* ordered CaGe0.5Si0.5N2 (No. 82), Al(Ge) center: ML-HSE06 (remark: further charges may be stable) acceptor ionization energy (0/1-) 0.6 eV